# Machine-learning estimates for materials that may not exist

[ML-DFT-r2SCAN] Zr2CrNbGe2 in P-4m2: shear modulus = 74 GPa
[ML-DFT-r2SCAN] Mg5ZrPd4 in P4/mmm: shear modulus = 35.1 GPa
[ML-DFT-r2SCAN] K6BaCe3U3O19 in P3: shear modulus = 39.8 GPa
[ML-DFT-PBEsol] Ca3MgIn2 in Cmmm: shear modulus = 19.9 GPa
[ML-r2SCAN+U] Ag6BeCl8 in Fm-3m: shear modulus = 9.0 GPa
[ML-DFT-r2SCAN] CoPd4In5 in P4/mmm: shear modulus = 39.4 GPa
[ML-DFT-r2SCAN] Hf2Hg2B3 in R-3m: shear modulus = 71 GPa
[ML-DFT-r2SCAN] monoclinic double perovskite Sr2HoSbO6: shear modulus = 80 GPa
[ML-DFT-r2SCAN] Ba2Sr3Ti4Te2O17 in P4/mmm: shear modulus = 75 GPa
[ML-r2SCAN+rVV10] Dy3Al2N in P1: shear modulus = 52 GPa
[ML-DFT-r2SCAN] TcIrSi3 in Pbcn: shear modulus = 128 GPa
[ML-DFT-r2SCAN] La2Ta6V9Cu2Ge5 in R-3: shear modulus = 61 GPa
[ML-r2SCAN+rVV10] Hf3H3S in R-3: shear modulus = 60 GPa
[ML-DFT-r2SCAN] BaPa(PO4)2 in C2/m: shear modulus = 31.8 GPa
[ML-DFT-r2SCAN] Pt4Si in R-3m: shear modulus = 62 GPa
[ML-r2SCAN+U+rVV10] ZnCo2SbO6 in P1: shear modulus = 65 GPa